Within ML-r²SCAN, a pair of Rh_Pd and Pd_Rh antisite defects in CdPdRh2 (Fm-3m) (charge: 0) is found to have an energy to exchange two nearby atoms of -0.1 eV. Within ML-r²SCAN, ordered Hf0.5Ti0.5Sc2N (C2/m) is found to have a bulk modulus of 106 GPa. AlFe4C2P (P-6m2) was studied in ML-r²SCAN, where its bulk modulus equals 182 GPa. Within ML-r²SCAN, a (01-12)-oriented CuGdO2 surface (R-3m) (from the bulk band edges) is found to have an ionization energy of 4.7 eV.